Estimates for ideal, clean interfaces

## RhSi(100) on Ta4N5(001)
estimated r2SCAN+rVV10 results
work of separation: 2.1 J/m²

## CoPt(100) on ScGe(010)
estimated r2SCAN+rVV10 results
work of separation: 3.9 J/m²

## CuAu3(100) on K2MgH4(001)
estimated r2SCAN+rVV10 results
remark: this method failed a lab check: work of separation
work of separation: 1 J/m²

## VNi3(001) on Sr4As2O(001)
estimated r2SCAN+rVV10 results
remark: this method failed a lab check: work of separation
work of separation: 1.5 J/m²

## Hf2N2S(0001) on PbS(111)
estimated r2SCAN+rVV10 results
work of separation: 0.4 J/m²

## IrO2(110) on Sc4C3(100)
estimated r2SCAN+rVV10 results
remark: this method failed a lab check: work of separation
work of separation: 4.6 J/m²

## ThTe(110) on CuGaS2(110)
estimated r2SCAN+rVV10 results
remark: this method failed a lab check: work of separation
work of separation: 1.7 J/m²

## GaF3(11-20) on monoclinic ZrO2(110)
estimated r2SCAN+rVV10 results
work of separation: 1.8 J/m²

## WC(11-20) on Rb2PtCl6(110)
estimated r2SCAN+rVV10 results
remark: this method failed a lab check: work of separation
work of separation: 1.2 J/m²

## CuRhO2(10-14) on PdS(110)
estimated r2SCAN+rVV10 results
work of separation: 0.9 J/m²

## Ru(0001) on TaIr3(100)
estimated r2SCAN+rVV10 results
work of separation: 5.9 J/m²

## Nb3Te4(10-10) on ZrCoBi(110)
estimated r2SCAN+rVV10 results
remark: this method failed a lab check: work of separation
work of separation: 1.4 J/m²

## In(101)–diamond-structured C(111) interface
estimated r2SCAN+rVV10 results
remark: this method failed its lab check
work of separation: 0.5 J/m²

## P63/mmc Ta2GaC(0001) on Pm-3m VIr3(100)
estimated r2SCAN+rVV10 results
work of separation: 6.8 J/m²

## NbB(001) on K2PdCl6(111)
estimated r2SCAN+rVV10 results
remark: this method failed a lab check: work of separation
work of separation: 1.7 J/m²

## P63/mmc Zr(0001) on P4/mbm Nb3B2(111)
estimated r2SCAN+rVV10 results
work of separation: 4.4 J/m²

## I4/mcm W2B(101) on Pnnm CrB4(101)
estimated r2SCAN+rVV10 results
work of separation: 4.5 J/m²

## CuAlS2(110) on LaCuOS(101)
estimated r2SCAN+rVV10 results
work of separation: 0.9 J/m²

## NiAl(110) on PtCoO2(0001)
estimated r2SCAN+rVV10 results
work of separation: 5.6 J/m²

## Cu6Sn5(100) on TaSe3(001)
estimated r2SCAN+rVV10 results
work of separation: 0.8 J/m²

## MgTiO3(01-12) on IrF3(01-12)
estimated r2SCAN+rVV10 results
work of separation: 2.2 J/m²

## Ba(110) on In2O3(0001) (corundum structure)
estimated r2SCAN+rVV10 results
remark: this method failed a lab check: a work of adhesion's change between two substrates
work of separation: 2.5 J/m²

## AgMg(110)–LiGaO2(010) interface
estimated r2SCAN+rVV10 results
remark: this method failed a lab check: a work of adhesion's change between two substrates
work of separation: 1.4 J/m²

## P4/mmm MnPt(101) on Pnma PbBr2(001)
estimated r2SCAN+rVV10 results
remark: this method failed a lab check: work of separation
work of separation: 0.8 J/m²